{"compound": "Nb3Pd6Pt17Ru2", "space_group": "Pmn2_1, No. 31", "system": "neutral palladium monovacancy, Pd-rich", "method": "ML-r²SCAN", "formation energy E_f [eV]": 1.0}
{"compound": "La4N5Y", "space_group": "I4, No. 79", "system": "neutral nitrogen monovacancy, N-rich", "method": "ML-r²SCAN", "formation energy E_f [eV]": 2.0}
{"compound": "MoSSe", "space_group": "P-6m2, No. 187", "system": "neutral molybdenum monovacancy, Mo-rich", "method": "ML-r2SCAN+rVV10", "formation energy E_f [eV]": 6.2}
{"compound": "BaGdN7Si4", "space_group": "P6_3mc, No. 186", "system": "neutral nitrogen monovacancy, N-rich", "method": "ML-r²SCAN", "formation energy E_f [eV]": 4.4}